| crystal | space group | case | method | remark | result |
|---|---|---|---|---|---|
| MgPdUO6 | P312 | - | ML-r2SCAN meta-GGA | - | conduction-band effective mass 8 m0 |
| LiGeIn | P$\bar{3}$m1 | - | ML-r2SCAN+rVV10 | - | shear elastic modulus 34 GPa |
| CaZnTe$_2$(101) surface | I$\bar{4}$2d | from the bulk band edges | ML-HSE06 hybrid DFT | - | ionization potential 5.7 eV |
| BiAl0.75Sc0.25O3/LaAlO3 on CaTiO3(001) | - | - | an ML model of a dielectric-dependent hybrid + SOC | this method failed a lab check | hole barrier from BiAl$_{0.75}$Sc$_{0.25}$O$_3$ into LaAlO$_3$ 1.1 eV |
| LaMoN$_3$ | P4mm | - | ML-r2SCAN meta-GGA | - | shear elastic modulus 68 GPa |
| Hf$_3$Zr$_3$N(100) surface | Fd$\bar{3}$m | - | ML-r2SCAN+rVV10 | - | work function φ 3.6 eV |
| film of BaAl$_2$Te$_4$(100) on AlF$_3$(10$\bar{1}$4) | - | - | ML-r2SCAN+rVV10 | this method failed a lab check | work of separation 0.6 J m⁻² |
| 2L-CuS | - | - | ML-r2SCAN+rVV10 | this method failed a lab check | work of separation 0.38 J m⁻² |
| LiO2 | Pnnm | - | ML-r2SCAN meta-GGA | - | hole eff. mass 3.0 m0 |
| In$_4$B$_6$O$_{15}$ | R3 | - | ML-r2SCAN meta-GGA | without LO-TO splitting | highest-frequency Γ mode without LO–TO splitting 1444 cm^-1 |
| crystalline TiNb/amorphous HfSiO$_4$ | - | - | ML-r2SCAN meta-GGA | a learned potential made the glass | rigid work of separation 3.0 J m⁻² |
| Mn$_8$Si | I4/mmm | - | ML-r2SCAN meta-GGA | - | E$_{form}$ -0.1 eV/atom |
| SrMgSi | P4/nmm | Sr and Mg on each other's sites, charge: 0 | ML-r2SCAN meta-GGA | - | ΔE for site exchange of a nearby atom pair 2.6 eV |
| bilayer Td-HfCl2 | - | - | ML-r2SCAN+rVV10 | this method failed a lab check | work of separation 0.26 J m⁻² |
| AuSbO$_4$ | P$\bar{1}$ | arsenic replacing oxygen, growth conditions most conducive to defect formation | ML-r2SCAN+rVV10 with HSE06 band edges | further charges may be stable | defect formation energy at mid-gap 5.9 eV |
| Al$_2$O$_3$ | C2/m | magnesium replacing aluminum | ML-HSE06 hybrid DFT | further charges may be stable | (-1/0) level relative to the valence band maximum 0.6 eV |
| film of Na(100) on BeSe(100) | - | - | ML-r2SCAN+rVV10 | this method failed a lab check | work of separation 0.8 J m⁻² |
| CrVAlO7 | P-1 | (011) surface, from the bulk band edges | ML-HSE06 hybrid DFT | - | ionization potential 9.6 eV |
| crystalline MoRu/amorphous ZrO$_2$, with 7 interfacial O atoms per nm² | - | - | ML-r2SCAN meta-GGA | a learned potential made the glass; this method failed a lab check | effective work function (EWF) 4.8 eV |
| Pd$_8$AuSb$_2$ | C2/m | neutral gold-site vacancy, Au-rich limit | ML-r2SCAN meta-GGA | - | ΔE$_f$ 1.0 eV |
| HgZn$_{15}$Ga$_2$Al$_2$S$_{16}$Cl$_{12}$ | P2 | - | ML-HSE06 hybrid DFT | - | predicted bandgap 3.2 eV |
| LaAu3Fe4O12 | Im-3 | neutral O vacancy, O-rich | ML-r2SCAN meta-GGA | - | ΔE$_f$ 2.7 eV |
| C$_{24}$H$_{48}$Cl$_2$O$_2$ | P$\bar{1}$ | - | ML-r2SCAN+rVV10 | - | predicted bandgap 4.8 eV |
| MnTi₃C₂ | P6₃/mmc | single Mn ↔ Ti site swap, charge: 0 | ML-r2SCAN meta-GGA | - | ΔE for site exchange of a nearby atom pair 1.5 eV |